Surrogate-model predictions

crystal; theory; remark; work of separation [J/m²]
Ca(110) (Fm-3m) on a NaMgF3(001) (Pnma) substrate; ML-predicted r2SCAN+rVV10; this method failed a lab check: work of separation; 0.7
Au(100) (Fm-3m) on a TiSi2(010) (Cmcm) substrate; ML-predicted r2SCAN+rVV10; -; 2.8
Pnnm InS(010) on P-3m1 Ho2O2Se(0001); ML-predicted r2SCAN+rVV10; -; 0.6
Ca(111)–ZrO2(001) (baddeleyite type) interface; ML-predicted r2SCAN+rVV10; this method failed a lab check: a work of adhesion's change between two substrates; 1.7